Estimates for ideal, clean interfaces

F-43m GaP(111)B on Fm-3m HgF2(111) / ML-estimated r2SCAN+rVV10 / work of separation: 2.18 J/m²
Be(0001) grown on GaP(110) / ML-estimated r2SCAN+rVV10 (remark: this method failed a lab check: work of separation) / work of separation: 1.34 J/m²
Cr(110) grown on In4Te3(010) / ML-estimated r2SCAN+rVV10 (remark: this method failed a lab check: work of separation) / work of separation: 1.46 J/m²
Ag2BaSnS4(001) grown on Zr3GeO8(001) / ML-estimated r2SCAN+rVV10 / work of separation: 0.67 J/m²
P6/mmm NbB2(0001) on Pnnm InS(100) / ML-estimated r2SCAN+rVV10 (remark: this method failed a lab check: work of separation) / work of separation: 2.92 J/m²
TiH2(101) grown on AgInSe2(103) / ML-estimated r2SCAN+rVV10 (remark: this method failed a lab check: work of separation) / work of separation: 1.04 J/m²
PdSb2(111) grown on RbLaSe2(0001) / ML-estimated r2SCAN+rVV10 (remark: this method failed a lab check: work of separation) / work of separation: 0.33 J/m²
Pnma BiF3(010) on F-43m YPtSb(100) / ML-estimated r2SCAN+rVV10 / work of separation: 1.04 J/m²